crystal	space group	system	method	remark	result
trigonal Ti₇Ta₂Ca₂N₁₄	P3₁21	-	ML-HSE06	-	predicted E_g 1.42 eV
I4/mmm Pt₂Si (101) with a Pnma NiGe (101) overlayer	-	-	ML-r²SCAN+rVV10	this method failed a lab check	ideal work of separation (W_sep) 2.67 J/m2
(30-1) monoclinic GaNa₅Ge₂ surface	P2₁/m	-	ML-r²SCAN	-	surface energy σ 0.35 J/m2
HfIr₃/AlP (001)	-	-	ML-r²SCAN with HSE06 band edges	this method failed a lab check	Schottky barrier height for electrons 0.61 eV
HfMg3TeS2O14	Fmm2	-	ML-PBEsol+U	-	static dielectric constant κ 11.9
(100) orthorhombic Ta₃Zr₅Ca₃LiO₂₁ surface	Cmc2₁	-	ML-r²SCAN	-	surface energy σ 1.12 J/m2
Cd2P2O7	P-1	(001) surface, from the bulk band edges	ML-HSE06	-	valence band maximum below the vacuum level 8.94 eV
Nd9MgCdIn3O20	C2	-	ML-HSE06	4f levels left out	predicted E_g 4.29 eV
stack with a mixed oxide of promethium (75%) and dysprosium (25%) between amorphous SiO₂ and amorphous HfO₂	-	-	ML-r²SCAN	a learned potential made the glass; this method failed a lab check; the HfO2 is largely crystalline	ΔV_th -0.515 V
monoclinic WTl₂O₆	P2/c	-	ML-r²SCAN, quasi-harmonic to first order	-	direction-averaged linear expansion coefficient α_L(300 K) computed with the r2SCAN functional 7.3 10⁻⁶/K
rhombohedral AlBe₂KF₈	R-3m	-	ML-r²SCAN	-	enthalpy of formation -3.61 eV/atom
(310) cubic WBi₁₂O₂₀ surface	I23	-	ML-r²SCAN	-	surface energy σ 0.42 J/m2
a-Si-Te-S (38 at.% Te and 15 at.% S, balance Si)	-	-	ML-r²SCAN with HSE06's shift	a learned potential made the glass; this method failed a lab check	predicted optical band gap (Tauc) 1.36 eV
trigonal Ti₈C₃Ge₂N₃	P-3m1	-	ML-r²SCAN	-	plasma energy ħω_p 3.11 eV
R-3m Bi(01-15) on P-3m1 TiS2(0001)	-	-	ML-r²SCAN+rVV10 with HSE06 band edges	this method failed a lab check	Schottky barrier height for electrons 0.25 eV
(310) tetragonal NiSr₂TeO₆ surface	I4/m	from the bulk band edges	ML-r²SCAN+U	-	valence band maximum below the vacuum level 6.18 eV
Cu (111) on top of bixbyite-type In₂O₃ (110)	-	-	ML-r²SCAN+rVV10 with HSE06 band edges	-	Schottky barrier height for electrons 0.00 eV
tetragonal Pt₄Pd₄Ag₂Cu₅Co₅	P4/mmm	-	ML-r²SCAN	-	compression modulus 185 GPa
monoclinic CsK₂Mn₃P₄O₁₄I	P2/c	-	ML-HSE06	-	predicted E_g 4.74 eV
(10-11) rhombohedral NaGeBiPbSe₅ surface	R3m	-	ML-r²SCAN+rVV10	-	surface energy σ 0.38 J/m2
triclinic CaPSi₃F·2H₂O	P-1	-	ML-HSE06+D3	-	predicted E_g 3.45 eV
(110) monoclinic In₃AsO₇ surface	P2/c	from the bulk band edges	ML-r²SCAN	-	valence band maximum below the vacuum level 6.93 eV
Sr5Ta4O15	C2/m	-	ML-r²SCANh	-	optical dielectric constant 4.03
monoclinic ordered Hf₀.₅Ti₀.₅	C2/m	-	ML-PBEsol	-	resistivity ρ at 300 K 73 μΩ-cm
a-In-Pb-Zr-O (cation ratio In:Pb:Zr = 59:21:20)	-	-	ML-r²SCAN+rVV10	a learned potential made the glass	energy of formation from the elements -2.21 eV/atom
solid solution of manganese in silver at a temperature of 550 K	-	-	ML-r²SCAN	-	Gibbs free energy of grain boundary segregation -0.01 eV
F-43m ZnSe (111)A/Pm-3m K₃OI (100) heterointerface	-	-	ML-r²SCAN+rVV10 with HSE06 band edges	-	barrier height for holes going from ZnSe to K₃OI 0.07 eV
Na6(InO4)(InO3)	P-1	-	an ML model of an optimally tuned hybrid	-	predicted E_g 4.57 eV
triclinic MnInB₂O₆	P-1	-	ML-r²SCAN+U	without LO-TO splitting	ω_max(Γ) 1282 cm⁻¹
La4Y4Sc	I4/mmm	-	ML-r²SCAN	-	predicted E_g 0.00 eV
cubic beryllium sulfide (BeS)	F-43m	point defect Al_{Be}	ML-HSE06	further charges may be stable	trap level E_t − E_v (0/+1) 3.98 eV
rhombohedral Mg₂Ca₃As₂S₂	R-3	-	ML-HSE06	-	predicted E_g 2.26 eV